Rough figures, taken from calculations and perturbed at random

A nearest-neighbor v(Sc)–Mg(Sc) pair in C-type scandium oxide was studied in approximate HSE06 hybrid DFT (remark: Mg_Sc–v_Sc(-4) may not be converged), where its complex binding energy for Mg(Sc)⁻¹ + v(Sc)⁻³ ⇌ (Mg(Sc)–v(Sc))⁻⁴ (> 0 is attractive) equals -0.93 eV.
C on O's site next to Zn on Al's site in alpha-Al2O3 (R-3c) was studied in approximate HSE06 hybrid DFT (remark: C_O–Zn_Al(-2) is lower with its parts further apart), where its (−1/−2) defect level above the top of the valence band equals 4.39 eV.
Within approximate HSE06 hybrid DFT, a nearest-neighbor F(O)–F(O) pair in sinoite (disilicon dinitride oxide) is found to have a complex binding energy for F(O)⁺¹ + F(O)⁺¹ ⇌ (F(O)–F(O))⁺² (> 0 is attractive) of -0.43 eV.
A nearest-neighbor Sc(Si)–P(Si) pair in 4H-silicon carbide (No. 186) was studied in approximate HSE06 hybrid DFT, where its complex binding energy for P(Si)⁺¹ + Sc(Si)⁻¹ ⇌ (P(Si)–Sc(Si))⁰ (> 0 is attractive) equals 0.28 eV.
Mg on B's site next to interstitial H in h-BN (P63/mmc) was studied in approximate HSE06 hybrid DFT, where its complex binding energy for neutral pair from neutral constituents (> 0 is attractive) equals 5.46 eV.
A nearest-neighbor Hᵢ–Hᵢ pair in cubic zinc sulfide was studied in approximate HSE06 hybrid DFT, where its (+2/0) defect level above the top of the valence band equals 1.13 eV.
Diffusion of interstitial vanadium in monoclinic zirconia (No. 14) (5+ charge state) was studied in approximate HSE06 hybrid DFT, where its migration energy along [1 0 1] equals 2.08 eV.
Within approximate HSE06 hybrid DFT, a nearest-neighbor Na(Mg)–Na(Mg) pair in periclase (magnesium oxide) is found to have a (0/−1) defect level above the top of the valence band of 0.72 eV.
Li on Al's site next to S on N's site in wurtzite AlN (P63mc) was studied in approximate HSE06 hybrid DFT, where its complex binding energy for Li(Al)⁻¹ + S(N)⁺¹ ⇌ (Li(Al)–S(N))⁰ (> 0 is attractive) equals 1.25 eV.
Within approximate HSE06 hybrid DFT, a nearest-neighbor N(O)–B(Si) pair in zircon-type hafnium silicate (remark: B_Si–N_O(+1) has rearranged away from the named sites) is found to have a (+1/−1) defect level above the top of the valence band of 2.68 eV.
Migration of the N(O)–v(O) pair in α-quartz germanium dioxide (No. 152) (1- charge state) was studied in approximate HSE06 hybrid DFT (remark: At the highest saddle the closed shell isn't the lowest electronic state), where its three-dimensional migration energy equals 3.49 eV.
Within approximate HSE06 hybrid DFT, Sb on Ge's site next to a vacancy of Ge in diamond-cubic Ge (Fd-3m) is found to have a complex binding energy for Sb(Ge)⁺¹ + v(Ge)⁻³ ⇌ (Sb(Ge)–v(Ge))⁻² (> 0 is attractive) of 1.72 eV.
Within approximate HSE06 hybrid DFT, the v(Sn) defect in rutile tin dioxide (No. 136) (remark: v_Sn(0) can rearrange into a lower defect; the host may rearrange around v_Sn(0); the host may rearrange around v_Sn(-1); v_Sn can rearrange into a lower defect) is found to have a (0/−1) defect level above the top of the valence band of 2.08 eV.
A nearest-neighbor v(S)–Se(S) pair in 2H-molybdenum disulfide (No. 194) was studied in approximate HSE06 hybrid DFT, where its complex binding energy for neutral pair from neutral constituents (> 0 is attractive) equals 0.12 eV.
Within approximate HSE06 hybrid DFT, Li migration by the interstitial mechanism in Si3N4 (P63/m) (β-phase, charge +1) is found to have a migration energy along [0 0 1] of 0.06 eV.
Within approximate HSE06 hybrid DFT, diffusion of interstitial H in zincblende cadmium telluride (No. 216) (1+ charge state) is found to have a three-dimensional migration energy of 0.56 eV.
A nearest-neighbor Ga(As)–Be(Ga) pair in cubic gallium arsenide was studied in approximate HSE06 hybrid DFT (remark: at or just beyond a band edge in HSE06), where its (−2/−3) defect level below the bottom of the conduction band equals -0.72 eV.
A nearest-neighbor Sn(Hf)–N(O) pair in m-hafnium oxide was studied in approximate HSE06 hybrid DFT, where its complex binding energy for N(O)⁺¹ + Sn(Hf)⁰ ⇌ (N(O)–Sn(Hf))⁺¹ (> 0 is attractive) equals 0.51 eV.
Within approximate HSE06 hybrid DFT, a nearest-neighbor C(O)–C(O) pair in α-quartz silica is found to have a complex binding energy for C(O)⁰ + C(O)⁰ ⇌ (C(O)–C(O))⁰ (> 0 is attractive) of 4.93 eV.
Within approximate HSE06 hybrid DFT, a nearest-neighbor v(O)–F(O) pair in cubic yttrium oxide (No. 206) (remark: at or just beyond a band edge in HSE06) is found to have a (−2/−3) defect level above the top of the valence band of 5.79 eV.
Within approximate HSE06 hybrid DFT, the Ga(Hf) defect in monoclinic ordered Hf₀.₅Zr₀.₅O₂ (No. 7) (modeled as an ordered alloy) is found to have a (0/−1) defect level above the top of the valence band of 1.29 eV.
Within approximate HSE06 hybrid DFT, a nearest-neighbor v(Ga)–Mg(Ga) pair in zincblende gallium phosphide (remark: Mg_Ga–v_Ga(0) can rearrange into a lower defect; Mg_Ga–v_Ga can rearrange into a lower defect; v_Ga can rearrange into a lower defect) is found to have a complex binding energy for Mg(Ga)⁻¹ + v(Ga)⁰ + h⁺ ⇌ (Mg(Ga)–v(Ga))⁰ (> 0 is attractive) of 0.73 eV.
Migration of the Ge(Ta)–v(Ta) pair in rocksalt tantalum carbide (No. 225) was studied in approximate r2SCAN meta-GGA (remark: The lowest form has the vacancy as far from the guest as the definition allows, so they may repel, and be kept together only by the definition), where its three-dimensional migration energy equals 4.43 eV.
Within approximate HSE06 hybrid DFT, diffusion of interstitial O in ordered zincblende Si₀.₅Ge₀.₅ (No. 216) (neutral charge state) (remark: The final single points moved r2SCAN's barrier by -0.16 eV, so it depends on the k-points, or on which electronic state a run finds) is found to have a three-dimensional migration energy of 2.09 eV.
Within approximate HSE06 hybrid DFT, Zn on Si's site next to interstitial Li in diamond cubic Si (Fd-3m) is found to have a complex binding energy for Fermi level in the middle of the gap (> 0 is attractive) of 1.06 eV.
The v(Zn) defect in cubic zinc telluride (ZnTe) (No. 216) was studied in approximate HSE06 hybrid DFT, where its (0/−1) defect level above the top of the valence band equals 0.62 eV.
Within approximate r2SCAN meta-GGA, diffusion of interstitial Ta in anatase titanium dioxide (No. 141) (5+ charge state) (remark: In r2SCAN a form with the displaced host atom further from the guest, or the host further rearranged, lies up to 0.3 eV below the lowest compact form) is found to have a three-dimensional migration energy of 2.32 eV.
Diffusion of interstitial Zr in rhombohedral lithium tantalate (No. 161) (4+ charge state) was studied in approximate r2SCAN meta-GGA (remark: The r2SCAN search in the smaller supercell gave a path whose top lies 0.2 eV above this path's highest saddle in that same cell; In r2SCAN the search met a form with two or more host atoms on other elements' sites, 1.7 eV under the path's top), where its three-dimensional migration energy equals 4.08 eV.
Within approximate HSE06 hybrid DFT, a nearest-neighbor Y(Ca)–O(F) pair in α-calcium fluoride (remark: the host may rearrange around O_F–Y_Ca(-2)) is found to have a (0/−2) defect level above the top of the valence band of 9.5 eV.
Within approximate r2SCAN meta-GGA, Br migration by the interstitial mechanism in La2O3 (P-3m1) (hexagonal, charge +1) is found to have a migration barrier within the (0 0 1) plane of 2.94 eV.
Within approximate HSE06 hybrid DFT, a nearest-neighbor v(Se)–Al(Zn) pair in zincblende zinc selenide (No. 216) (remark: the host may rearrange around Al_Zn–v_Se(-1)) is found to have a (+1/−1) defect level above the top of the valence band of 2.33 eV.
Migration of the F(O)–v(O) pair in bixbyite indium oxide (No. 206) (1+ charge state) was studied in approximate HSE06 hybrid DFT (remark: r2SCAN's barrier changed by -0.48 eV from the smaller supercell to the larger, so it may not be converged in the cell's size; The final single points moved r2SCAN's barrier by +0.17 eV, so it depends on the k-points, or on which electronic state a run finds; At the lowest form or the saddle a carrier is only weakly bound, and spreads over much of the supercell), where its three-dimensional migration energy equals 1.72 eV.